Calculated results with some random noise added

Calculations on O occupying one N site immediately neighbouring a single Fe atom replacing Ga in wurtzite GaN (P63mc) with approximate HSE06 yield a binding energy with pair and constituents neutral of 1.21 eV.

With approximate HSE06, we obtain for the 1NN complex of H at an interstitial site with substitutional Ga on the Ge site in diamond-cubic Ge (Fd-3m) a binding energy (Fermi level at the conduction band's bottom) of -0.27 eV.

Calculations on Al on Si's site next to B on Si's site in 4H-SiC (P63mc) with approximate HSE06 yield a defect-pair binding energy for Al_Si(-1) + B_Si(-1) → Al_Si–B_Si(-2) of -0.39 eV.

With approximate HSE06, we obtain for a single H interstitial with O at an interstitial site as its nearest neighbour in beta-Ga2O3 a binding energy associated with H_i(+1) + O_i(0) → H_i–O_i(+1) of 0 eV.

Calculations on Ti replacing an Al atom next to an Y_Al substitution in α-Al2O3 with approximate HSE06 yield a binding energy (positive if they attract) (Ti_Al(-1) + Y_Al(0) + e⁻ → Ti_Al–Y_Al(-2)) of 0.36 eV.

With approximate HSE06, we obtain for Al on Zr's site next to Sc on Hf's site in Hf0.5Zr0.5O2 in hafnia's polar orthorhombic form, with Hf and Zr in alternate (001) planes (remark: Al_Zr–Sc_Hf(+2) can rearrange into a lower defect; the host may rearrange around Al_Zr–Sc_Hf(+2); Al_Zr–Sc_Hf can rearrange into a lower defect; the host may rearrange around Al_Zr(+1); the host may rearrange around Sc_Hf(+1)) a binding energy of the +2 complex of 1.44 eV.

Calculations on one Sn atom in place of a host Hf atom next to substitutional Lu on the Hf site in monoclinic HfO2 with approximate HSE06 yield a binding energy of the -1 complex of -0.15 eV.

Calculations on the C_N-Zn_Al pair in wurtzite AlN with approximate HSE06 (remark: C_N–Zn_Al(+4) can rearrange into a lower defect; C_N–Zn_Al(+4) may not be converged; C_N(+4) may not be converged) yield a binding energy of the +4 complex of 3.6 eV.

Calculations on interstitial O next to interstitial O in α-quartz SiO2 with approximate HSE06 yield a binding energy for O_i(-1) + O_i(0) → O_i–O_i(-1) of 1.74 eV.

Calculations on gallium at a zirconium site paired with scandium on the zirconium site in monoclinic ZrO2 (P21/c) with approximate HSE06 (remark: the host may rearrange around Ga_Zr–Sc_Zr(0)) yield a binding energy in the neutral charge state of 1.63 eV.